Estimates, from a fitted model

# ML-estimated electrical resistivity ρ [μΩ cm]; ML-estimated elastic modulus E [GPa]; ML-estimated formation enthalpy [eV/atom]
rubidium hexaboride 39.3 260 -0.13
Ca5MnSi3 182 76 -0.50
La0.4Eu0.6FeAs2 507 110 -0.87
Hf2InN 40.0 220 -1.12
EuCrAs3 215 80 -0.69
Ba2O 63 16 -1.90
K0.95Ti0.1Ni1.76Se2 205 43 -0.68
TmSi2RhPt2 91 210 -1.08
BaNbS3 259 56 -1.75
Tl2Ge3 115 48 0.08
Rh3C 41.2 240 -0.01
ZrGeO 63 220 -2.05
Sn5Pd6 43.8 110 -0.58
Pd1.34Cu2.66 3.47 130 -0.11
tetragonal Ir2Ga8Se (space group No. 136) 258 130 -0.41
Hf2CdC (space group P63/mmc) 29.7 190 -0.67
Ti2SiC 25.9 300 -0.85
CaCr2As2 51 78 -0.60
BaFe2Ge2 258 90 -0.35
Zr2ZnN 68 220 -1.14
V2Ga2O 150 180 -1.01
BaCo2As1.83P0.17 67 110 -0.67
TaW4.9Ti0.1 9.8 360 -0.07
SbSe (space group P63/mmc) 127 47 -0.22
LuZrSn 80 110 -0.66
LaFeGe 238 90 -0.57
Hf4Er2O 89 130 -0.95
Ti4.2772Nb0.7548Si2.536Al0.432 60 260 -0.77
CeCo2B2C 50 240 -0.53
LaSi2Re4 (space group Cmmm) 137 230 -0.41
Ca0.1Ru0.9B2 62 370 -0.34
CuNi2S2 72 110 -0.40